Surrogate-model predictions for materials that may not exist (not first-principles results).

AlScBa2O5 (space group Ima2) by ML-r²SCAN -> low-frequency dielectric constant 17.2
SrFeCr2O8 (space group C2/m) by ML-r2SCAN+U and HSE06 -> low-frequency dielectric constant 10.9
CaTi2S10As2 (space group P-42_1m) by ML-r2SCAN+U and HSE06 -> low-frequency dielectric constant 10.1
Cd2TeSe (space group R3m) by ML-r2SCAN+rVV10 -> low-frequency dielectric constant 10.5
Fe3Sc3Li4Na2O12 (space group P2) by ML-r2SCAN+U and HSE06 -> low-frequency dielectric constant 19.2
TbCl2F (space group C2/c) by ML-r²SCAN -> low-frequency dielectric constant 9.5
LiBH4 (space group P4_2/nmc) by ML-r²SCAN -> low-frequency dielectric constant 6.9
ScKO2 (space group R-3m) by ML-r²SCAN -> low-frequency dielectric constant 15.1
NaIO3 (space group I4/mmm) by ML-r²SCAN -> low-frequency dielectric constant 8.2
In2ZnS4 (space group I-4) by ML-r²SCAN -> low-frequency dielectric constant 9.1
NiHgF6 (space group R-3) by ML-r2SCAN+U and HSE06 -> low-frequency dielectric constant 6.8
Sc3BiS6 (space group P2_1/m) by ML-r²SCAN -> low-frequency dielectric constant 44.4
Ca3SbP (space group Pnma) by ML-r2SCAN and r2SCAN+rVV10 -> low-frequency dielectric constant 17.6
Al4MgO7 (space group C2/c) by ML-r²SCAN -> low-frequency dielectric constant 7.8
GaHgAgSe3 (space group C222_1) by ML-r2SCAN and r2SCAN+rVV10 -> low-frequency dielectric constant 15.0
Zn4Mg6NaBO12 (space group C2) by ML-r²SCAN -> low-frequency dielectric constant 9.4
V2BaTeO8 (space group C2/m) by ML-r²SCAN -> low-frequency dielectric constant 20.9
Cs3AsO2 (space group Pnma) by ML-r2SCAN and HSE06 -> low-frequency dielectric constant 9.3
Mg2TaO4 (space group R-3m) by ML-PBEsol -> low-frequency dielectric constant 15.6
Be2SiS4 (space group Im-3m) by ML-HSE06 -> low-frequency dielectric constant 7.6
Ra2CuHg2Mo2H6O14 (space group P21) by ML-r2SCAN+U, with HSE06's ε∞ -> low-frequency dielectric constant 10.6
Ca4Nb2O9 (space group P63/m) by ML-HSE06 -> low-frequency dielectric constant 15.4
CaTa2O6 (space group Pmn21) by ML-r2SCANh -> low-frequency dielectric constant 60.4
CuPb2Cs3F9 (space group Pc) by ML-r2SCAN and HSE06 -> low-frequency dielectric constant 14.2
Sr15Ca4Te13As12 (space group P21212) by ML-r2SCAN and r2SCAN+rVV10 -> low-frequency dielectric constant 14.4
BeF2 (space group P3121) by ML-r²SCAN -> low-frequency dielectric constant 3.90
Mg6LuKS8 (space group Fm-3m) by ML-HSEsol -> low-frequency dielectric constant 16.1
AgSm3SiS7 (space group P6_3) by ML-r²SCAN -> low-frequency dielectric constant 15.1
ordered Cd0.8Zn0.2S (space group Cmc2_1) by ML-r2SCAN and r2SCAN+rVV10 -> low-frequency dielectric constant 8.8
CoSr2TlO5 (space group Cmc2_1) by ML-r2SCAN+U and HSE06 -> low-frequency dielectric constant 17.9
W12Y11SiO48 (space group P-1) by ML-r2SCAN+U and PBEsol+U -> low-frequency dielectric constant 19.0
SrCuO2 (space group P4/mmm) by ML-r2SCAN+U and HSE06 -> low-frequency dielectric constant 12.8